the ZrC/AlSb(001) interface was studied in ML-r2SCAN, where its interfacial energy equals 0.87 J m-2.

Within ML-r²SCAN+rVV10, P-6m2 ZrTe(10-10) on Pna21 ZnSiN2(010) (remark: this method failed a lab check) is found to have an ideal work of separation (W_sep) of 0.43 J m-2.

CoO₄₈Ta₁₁ in P1 was studied in ML-HSE06, where its predicted band gap equals 2.00 eV.

Within ML-r2SCAN, Sc-doped Cu at 450 K is found to have a free energy of grain boundary segregation of -0.86 eV.

Br₆La₃NbO₄ in P6₃/m was studied in ML-r²SCAN+rVV10, where its ΔEf equals -2.82 eV per atom.

face-centered cubic Au(100) on top of cubic YPd₃(110) was studied in ML-r²SCAN+rVV10 (remark: this method failed a lab check), where its ideal work of separation (W_sep) equals 3.14 J m-2.

Within ML-HSE06+SOC, InP0.8125Sb0.1875/Zn0.3125Mg0.6875Se on InP(001) (remark: this method failed a lab check) is found to have a band offset CBM(Zn₀.₃₁₂₅Mg₀.₆₈₇₅Se) − CBM(InP₀.₈₁₂₅Sb₀.₁₈₇₅) of 0.68 eV.

Within ML-r2SCAN, Ba2CaO3 in Pnma is found to have a static dielectric constant of 21.2.

amorphous La58Y22B10Ta10 oxide was studied in ML-r2SCAN (remark: a learned potential made the glass), where its total dielectric constant (electronic + ionic) equals 22.4.

monoclinic CoGe(100) on top of tetragonal CsAgO(101) was studied in ML-r²SCAN+rVV10 with HSE06 band edges (remark: this method failed a lab check), where its ΦBn equals 0.91 eV.

the interface of BaSnₓTi₁₋ₓO₃ (x = 0.25) with BiInO₃ on a (001) SrTiO₃ substrate was studied in an ML model of a dielectric-dependent hybrid+SOC (remark: this method failed a lab check), where its band offset VBM(BaSn₀.₂₅Ti₀.₇₅O₃) − VBM(BiInO₃) equals -0.95 eV.

The point defect Hᵢ in KCH·H₂C in Cmc2₁ (optimal growth conditions for forming the defect) was studied in ML-r²SCAN with HSE06 band edges (remark: further charges may be stable), where its formation energy with the Fermi level at midgap equals 1.43 eV.